Approximate values: calculated results with some random noise added.

Within approximate r2SCAN+rVV10 with HSE06 band edges, the electron injection barrier for trigonal Hf2N2S(01-11) covered by fcc Co(100) (remark: this method failed a lab check: a barrier's change between two metals on one substrate) comes to 0.99 eV.
This section concerns Au(001) on LiAlO2(100) (γ-LiAlO2 structure), whose electron injection barrier in approximate r2SCAN+rVV10 with HSE06 band edges is 3.3 eV.
Based on approximate r2SCAN+rVV10 with HSE06 band edges, the electron injection barrier for hexagonal WS2(0001) covered by cubic Fe4N(111) (remark: this method failed a lab check: a barrier's change between two metals on one substrate) is estimated at about 0.38 eV.
The short answer is that the approximate r2SCAN with HSE06 band edges electron injection barrier for the WIr–ZnO(000-1) interface (remark: this method failed its lab check) is about 0.61 eV.
The predicted electron injection barrier for perovskite LaLuO3(100) covered by bcc Nb(110) (remark: this method failed a lab check: a barrier's change between two metals on one substrate), using approximate r2SCAN+rVV10 with HSE06 band edges, is about 2.3 eV.
Here the electron injection barrier for cubic CdS(110) covered by L12 CuAu3(110) (remark: this method failed a lab check: a barrier's change between two metals on one substrate) is given by approximate r2SCAN+rVV10 with HSE06 band edges as about 0.80 eV.
For orthorhombic BaSiO3(001) covered by cubic CoSi(100) (remark: this method failed a lab check: a barrier's change between two metals on one substrate), the electron injection barrier expected from approximate r2SCAN+rVV10 with HSE06 band edges is about 2.54 eV.
Estimated electron injection barrier for monoclinic Ta2O5(100) covered by oP10-CrB4(001) (remark: this method failed a lab check: a barrier's change between two metals on one substrate) (approximate r2SCAN+rVV10 with HSE06 band edges): about 0.40 eV.
If you need the electron injection barrier for orthorhombic YBO3(100) covered by cubic Sc3InN(110) (remark: this method failed a lab check: a barrier's change between two metals on one substrate), approximate r2SCAN+rVV10 with HSE06 band edges gives 2.16 eV.
In the approximate r2SCAN with HSE06 band edges description of the ZrSi2–Si(001) interface, with Sn segregation (remark: this method failed its lab check), the electron injection barrier is about 0.44 eV.
The approximate r2SCAN with HSE06 band edges prediction for the electron injection barrier of the Ti3Cu4–ZnS(001) interface (remark: this method failed its lab check) is about 1.48 eV.
With approximate r2SCAN+rVV10 with HSE06 band edges, the electron injection barrier for orthorhombic Cs2S3(110) covered by cubic YPd3(100) (remark: this method failed a lab check: a barrier's change between two metals on one substrate) is about 2.10 eV.
Result for the Ta5Si3–Si(001) interface, with Ti segregation (remark: this method failed its lab check), approximate r2SCAN with HSE06 band edges level, electron injection barrier: 0.37 eV.
The approximate r2SCAN+rVV10 with HSE06 band edges functional places the electron injection barrier for triclinic HfZrO4(110) [baddeleyite (110)] covered by tetragonal TiSb2(110) (remark: this method failed a lab check: a barrier's change between two metals on one substrate) at 1.09 eV.
With approximate r2SCAN with HSE06 band edges, the electron injection barrier for the LuB2–AlGaAs2(110) interface (remark: this method failed its lab check) is 0.89 eV.
At the approximate r2SCAN with HSE06 band edges level, the electron injection barrier for the VGe2–4H-SiC(000-1) interface (remark: this method failed its lab check) is 1.84 eV.
According to approximate r2SCAN+rVV10 with HSE06 band edges, the electron injection barrier for Im-3m Ra(110) on P42/mnm GeO2(100) (remark: this method failed a lab check: a barrier's change between two metals on one substrate) equals 0.55 eV.
In the approximate r2SCAN+rVV10 with HSE06 band edges description of an Ir(111)/tetragonal zirconia-structured ZrO2(001) stack, the electron injection barrier is 1.86 eV.
